Surrogate-model predictions

diamond (C), substitutional B neighboring F in an interstitial position by ML-predicted HSE06 hybrid DFT → pair binding energy for (B_C-F_i)^-1 formed from B_C^-1 + F_i^-1 + h⁺ (> 0 is attractive) 0.28 eV
HfSiO4 in I41/amd, Ba on Si's site next to Zr on Si's site by surrogate HSE06 hybrid DFT (remark: shallow levels aren't counted) → (+1/0) thermodynamic transition level above the valence band edge 1.01 eV
anatase (TiO2), As incorporated on the Ti sublattice neighboring Be incorporated on the Ti sublattice by ML-HSE06 hybrid DFT (remark: shallow levels aren't counted) → (+2/+1) thermodynamic transition level above the valence band edge 0.72 eV
zinc-blende ZnSe, vacancy-mediated C diffusion on the Se sublattice, neutral by ML-r2SCAN meta-GGA → migration barrier 1.96 eV
CuAu-type InGaAs2, Hf incorporated on the Ga sublattice neighboring an In monovacancy, an ordered alloy by ML-HSE06 hybrid DFT → pair binding energy for (Hf_Ga-V_In)^0 formed from Hf_Ga^+1 + V_In^-1 (> 0 is attractive) 0.52 eV
m-HfO2, Cr in an interstitial position neighboring N in an interstitial position by ML-estimated HSE06 hybrid DFT → pair binding energy for neutral pair from neutral constituents (> 0 is attractive) 2.52 eV
h-BN in P63/mmc, C on N's site next to interstitial Co by surrogate HSE06 hybrid DFT → pair binding energy for (C_N-Co_i)^+1 formed from C_N^0 + Co_i^+1 (> 0 is attractive) 2.26 eV
zinc-blende SiGe, Sn incorporated on the Ge sublattice neighboring Fe in an interstitial position, an ordered alloy by ML-estimated HSE06 hybrid DFT (remark: shallow levels aren't counted) → (+1/0) thermodynamic transition level above the valence band edge 0.53 eV
c-In2O3, Fe incorporated on the In sublattice neighboring Ge incorporated on the In sublattice by ML-predicted HSE06 hybrid DFT → pair binding energy for (Fe_In-Ge_In)^+1 formed from Fe_In^0 + Ge_In^+1 (> 0 is attractive) 0.02 eV
diamond cubic Si in Fd-3m, substitutional Mg neighboring substitutional N by surrogate HSE06 hybrid DFT → pair binding energy for EF at the VBM (> 0 is attractive) 1.98 eV
ZnO in P63mc, F migration by the interstitial mechanism, wurtzite, charge +1 by ML-r2SCAN meta-GGA → migration barrier 1.24 eV
beta-Ga2O3 in C2/m, As on Ga's site next to Si on Ga's site by ML-HSE06 hybrid DFT (remark: shallow levels aren't counted) → (+3/+1) thermodynamic transition level above the valence band edge 2.55 eV